Surrogate-model predictions

[ML-estimated HSE06] wurtzite GaN [P63mc], complex of Ge replacing a Ga atom and a W_Ga substitution: fixed-charge binding energy (q = +4) = -1.45 eV